| crystal | space group | system | theory | heat of solution with respect to the pure elemental solute [eV] |
|---|---|---|---|---|
| Nb | Im-3m | dilute Al solute | ML-r²SCAN | -0.75 |